Estimated by a model fitted to DFT

P-3m1 HfTe2(0001) on Fm-3m CaO(100) by surrogate r2SCAN+rVV10 (remark: this method failed a lab check: work of separation) -> work per unit area to separate the interface into two free surfaces 0.39 J m-2
dizirconium silicide (101) on a cesium fluoride (100) substrate by surrogate r2SCAN+rVV10 (remark: this method failed a lab check: work of separation) -> work per unit area to separate the interface into two free surfaces 0.92 J m-2